Estimates, from a fitted model

For each compound: ML-estimated optical refractive index; ML-estimated bandgap [eV]; ML-estimated modulus of rigidity [GPa]
Ag2Zn2S3O12 = 1.7 4.84 25.3
Ba3Fe0.85V0.15Ir2O8.5 = 2.3 0.42 45.2
Ca4TiAs4 (P-43n) = 3.2 0.92 27.5